compound & theory & interface energy [J/m²] \\
\hline
VCoSi/InGaP$_{2}$(110) interface & ML-DFT-r2SCAN & 1.52 \\
YGa$_{6}$/GaN(000-1) interface & ML-DFT-r2SCAN & 0.96 \\